Learned estimates of DFT results for known or invented materials.

ML-r2SCAN run on amorphous SiO2–HfO2 dielectric stack incorporating a layer of Y–Te–O with cation fractions of 75% Y and 25% Te (remark: a learned potential made the glass; this method failed a lab check; the HfO2 is largely crystalline) finished: shift in threshold voltage = -0.43 V
ML-r2SCAN run on amorphous SiO2–HfO2 dielectric stack incorporating a layer of B–Dy–O with cation fractions of 75% B and 25% Dy (remark: a learned potential made the glass; this method failed a lab check; the HfO2 is largely crystalline) finished: shift in threshold voltage = -0.23 V
ML-r2SCAN run on amorphous SiO2–HfO2 dielectric stack incorporating a layer of Be–Nb–O with cation fractions of 50% Be and 50% Nb (remark: a learned potential made the glass; this method failed a lab check; the HfO2 is largely crystalline) finished: shift in threshold voltage = -0.03 V
ML-r2SCAN run on amorphous SiO2–HfO2 dielectric stack incorporating a layer of Y–Ti–O with cation fractions of 75% Y and 25% Ti (remark: a learned potential made the glass; this method failed a lab check; the HfO2 is largely crystalline) finished: shift in threshold voltage = -0.28 V
ML-r2SCAN run on amorphous SiO2/HfO2 with an oxide layer of 75% V and 25% Pr (remark: a learned potential made the glass; this method failed a lab check; the HfO2 is largely crystalline) finished: shift in threshold voltage = -0.30 V
ML-r2SCAN run on amorphous SiO2–HfO2 dielectric stack incorporating a layer of Ba–Sn–O with cation fractions of 50% Ba and 50% Sn (remark: a learned potential made the glass; this method failed a lab check; the HfO2 is largely crystalline) finished: shift in threshold voltage = -0.80 V
ML-r2SCAN run on amorphous SiO2/HfO2 with an oxide layer of 75% B and 25% Ho (remark: a learned potential made the glass; this method failed a lab check; the HfO2 is largely crystalline) finished: shift in threshold voltage = -0.21 V
ML-r2SCAN run on amorphous SiO2–HfO2 dielectric stack incorporating a layer of Pm–Rb–O with cation fractions of 75% Pm and 25% Rb (remark: a learned potential made the glass; this method failed a lab check; the HfO2 is largely crystalline) finished: shift in threshold voltage = -0.93 V
ML-r2SCAN run on amorphous SiO2–HfO2 dielectric stack incorporating a layer of Eu–Gd–O with cation fractions of 50% Eu and 50% Gd (remark: a learned potential made the glass; this method failed a lab check; the HfO2 is largely crystalline) finished: shift in threshold voltage = -0.45 V
ML-r2SCAN run on amorphous SiO2–HfO2 dielectric stack incorporating a layer of Bi–Mo–O with cation fractions of 75% Bi and 25% Mo (remark: a learned potential made the glass; this method failed a lab check; the HfO2 is largely crystalline) finished: shift in threshold voltage = -0.59 V
ML-r2SCAN run on amorphous SiO2/HfO2 with an oxide layer of 75% Sn and 25% La (remark: a learned potential made the glass; this method failed a lab check; the HfO2 is largely crystalline) finished: shift in threshold voltage = -0.20 V
ML-r2SCAN run on amorphous SiO2–HfO2 dielectric stack incorporating a layer of Nd–Hg–O with cation fractions of 75% Nd and 25% Hg (remark: a learned potential made the glass; this method failed a lab check; the HfO2 is largely crystalline) finished: shift in threshold voltage = -0.76 V